Q: What does ML-PBEsol give for the magnesium nitride Mg₄N₃ (space group R3̄m, no. 166)?
A: The phonon-limited resistivity at 300 K is 48 μΩ cm.

Task: estimate the ML-PBEsol + SOC result for Ta₄AlFe₂Te₃Se₁₀ (space group Pmm2, no. 25).
Answer: phonon-limited resistivity at 300 K 157 μΩ cm

Q: What does ML-r2SCAN give for Mg3Ni4Si4 (space group Fmmm)?
A: The phonon-limited resistivity at 300 K is 22 μΩ cm.

Task: estimate the ML-r2SCAN result for the vanadium niobium carbide VNb₂C₂ (space group C2/c, no. 15).
Answer: phonon-limited resistivity at 300 K 38 μΩ cm